Estimates, from a fitted model

For each compound: ML-estimated bandgap [eV]; ML-estimated optical dielectric constant
Ni$_{0.01}$SnPd$_{0.99}$Se$_{3}$ | 1.24, 11
Na$_{2}$Li$_{2}$ReN$_{3}$ | 2.50, 4.6
Sr3In2As4O16 | 3.76, 3.1
Rb$_{0.4}$Cs$_{0.6}$CoCuS$_{3}$ | 1.14, 6.0
Ta$_{2}$Cu$_{3}$O$_{8}$ | 2.53, 4.6
Ir$_{2}$Se$_{3}$ | 0.88, 17
La$_{4}$KAlS$_{8}$ | 3.05, 5.8
SrHf$_{7}$Si$_{2}$S$_{19}$ | 2.29, 6.6